| crystal | symmetry | functional | remark | result |
|---|---|---|---|---|
| Sn₃MgO₄ | P4₂/mnm, No. 136 | ML-r²SCAN, quasi-harmonic to first order | - | mean linear thermal expansion at 300 K by r2SCAN 12.6 10⁻⁶/K |
| AlPaS4 | I41/amd | ML-r²SCAN | - | shear modulus 31.5 GPa |
| BaYAgTe3 | P21/m | ML-r²SCAN+rVV10 | - | mean electron effective mass 0.42 electron masses |
| FeNaK₂O₃ | Cmme, No. 67 | ML-r²SCAN+U | without LO-TO splitting | highest zone-center phonon frequency 689 cm⁻¹ |